# Surrogate-model predictions for materials that may not exist (not first-principles results)

* TiGeO₃ (R3̄): ML-r2SCAN+U+rVV10 effective mass of a hole (m*_h) 0.5 m_e
* Ca₂LaMn₅Al₁₀ (P6̄2m): ML-DFT-r2SCAN estimated band-gap energy 0.0 eV
* Hg₀.₂₅Zn₀.₆₈₇₅Cd₀.₀₆₂₅S₀.₅Se₀.₅/In₀.₄₃₇₅Al₀.₄₃₇₅Ga₀.₁₂₅P heterojunction, coherently strained to (001)-oriented GaAs: ML-HSE06 with spin–orbit coupling (remark: this method failed a lab check) CBO (In₀.₄₃₇₅Al₀.₄₃₇₅Ga₀.₁₂₅P − Hg₀.₂₅Zn₀.₆₈₇₅Cd₀.₀₆₂₅S₀.₅Se₀.₅) 0.6 eV
* Na₂PtBr₄ (I4/mmm): ML-r2SCAN+rVV10 estimated band-gap energy 1.5 eV
* amorphous zirconium-manganese-phosphorus (45 at.% Zr, 19 at.% Mn and 36 at.% P): ML-DFT-r2SCAN (remark: a learned potential made the glass) mass density 5.8 g/cc
* a-SiO₂/a-HfO₂ (oxide layer: 75% Sr + 25% Ga): ML-DFT-r2SCAN (remark: a learned potential made the glass; this method failed a lab check; the HfO2 is largely crystalline) ΔV_T -0.89 V
* NiSi₂(111)/ML GeSe: ML-r2SCAN+rVV10 with HSE06 band edges (remark: this method failed a lab check) Schottky barrier to the conduction band 1.0 eV
* Y₇Al₈ThO₂₄ (Pm): ML-G0W0 with spin-orbit coupling estimated band-gap energy 2.8 eV
* Ni₃Sn₄(001) (C2/m) grown on MgGeN₂(010) (Pna2₁): ML-r2SCAN+rVV10 (remark: this method failed a lab check) ideal work of separation (W_sep) 1.6 J/m²
* monolayer GeSe on Ga(010): ML-r2SCAN+rVV10 with HSE06 band edges (remark: this method failed a lab check) Schottky barrier to the conduction band 0.9 eV
* Fe₈Ni₂Pd₅Rh₅ (P4/mmm): ML-DFT-r2SCAN estimated band-gap energy 0.0 eV
* AgCdPSe4 (I-4), (100) surface: ML-r2SCAN+rVV10 ionization energy 5.8 eV
* RbLaSe₂(101̄1) (R3̄m) with a MoO₂(001) (P4₂/mnm) overlayer: ML-r2SCAN+rVV10 with HSE06 band edges (remark: this method failed a lab check) Schottky barrier to the conduction band 1.2 eV
* Ba2Ac3BN4 (P21/c): ML-DFT-r2SCAN E_f -1.0 eV per atom
* BaAu₂(SeO₄)₄ (P3), (112̄0) slab, from the bulk band edges: ML-DFT-HSE06 ionization energy 9.8 eV
* Ta₅C₄Sb₂ (R3̄m), (011̄2) slab: ML-DFT-r2SCAN surface energy 1.3 J/m²